* Rb10NbTe3S8 (space group Cmm2, No. 35): ML-r2SCAN+rVV10 bulk modulus 16.1 GPa